Neural-network predictions for known or invented materials (not simulated directly):

[an ML model of a learned potential] amorphous germanium aluminum oxynitride (Al/(Ge+Al) = 0.44, N/(N+O) = 0.36): volumetric mass density = 3.62 g/cc